Estimated by a model fitted to DFT

| formula | space group | system | theory | remark | result |
|---|---|---|---|---|---|
| monoclinic HfO2 | - | +2 state of mobile interstitial C | ML-r2SCAN | - | kinetic barrier to long-range diffusion 1.36 eV |
| 4H-SiC | P63mc | Ge on the C sublattice as a nearest neighbour of substitutional Ge on the C site | estimated HSE06 | - | charge-neutral pair binding energy -0.28 eV |
| diamond cubic Si | Fd-3m | nearest-neighbor pair of an extra, interstitial Si atom and a Li_i interstitial | ML-estimated HSE06 | shallow levels aren't counted | location of ε(+3/+1) above the valence band edge 0.13 eV |
| wurtzite GaN | - | I on the N site paired with a N vacancy in charge state +3 | ML-estimated r2SCAN | - | migration enthalpy 4.14 eV |
| θ-Al2O3 | - | Cd on Al's site next to Cu on Al's site | ML-estimated HSE06 | - | charge-conserving binding energy for Cd_Al(0) + Cu_Al(0) → Cd_Al–Cu_Al(0) 0.42 eV |
| β-Ga2O3 | C2/m | single Na interstitial and interstitial Na side by side | estimated HSE06 | - | equilibrium binding energy at the conduction band's bottom -0.21 eV |